Rough figures, taken from calculations and perturbed at random

m-zirconium(IV) oxide, V_O-C_O complex by approximate HSE06 hybrid DFT => trap level E_t − E_v (0/1-) 3.82 eV
alpha-aluminum(III) oxide [R-3c], Cuᵢ-Ca_Al complex by approximate HSE06 hybrid DFT (remark: Ca_Al–Cu_i(+3) may not be converged) => trap level E_t − E_v (3+/2+) -0.11 eV
beta-trisilicon tetranitride, Hᵢ-C_N complex by approximate HSE06 hybrid DFT => trap level E_t − E_v (2+/0) 0.5 eV
baddeleyite-type hafnium(IV) oxide, Zr_Hf-In_Hf complex by approximate HSE06 hybrid DFT => trap level E_t − E_v (1+/0) 0.48 eV
4H-carborundum, Ge_Si-B_C complex by approximate HSE06 hybrid DFT => trap level E_t − E_v (1+/0) 0.39 eV
alpha-quartz germanium(IV) oxide, point defect B_Ge by approximate HSE06 hybrid DFT (remark: the host may rearrange around B_Ge(+1)) => trap level E_t − E_v (1+/0) 0.93 eV
diamond cubic Si [Fd-3m], Au on Si's site next to interstitial Mn by approximate HSE06 hybrid DFT => trap level E_t − E_v (0/1-) 0.83 eV
cubic Sc2O3 [Ia-3], O vacancy by approximate HSE06 hybrid DFT (remark: at or just beyond a band edge in HSE06) => trap level E_t − E_v (1-/2-) 5.61 eV
quartz (silicon(IV) oxide) [P3₂21], Ga_Si-B_Si complex by approximate HSE06 hybrid DFT => trap level E_t − E_v (1-/2-) 3.48 eV
wurtzite AlN [P63mc], Be on Al's site next to a vacancy of Al by approximate HSE06 hybrid DFT (remark: Be_Al–v_Al can rearrange into a lower defect) => trap level E_t − E_v (2-/3-) 2.48 eV
2H-tungsten(IV) selenide, Re_W-O_Se complex by approximate HSE06 hybrid DFT => trap level E_t − E_v (0/1-) 1.15 eV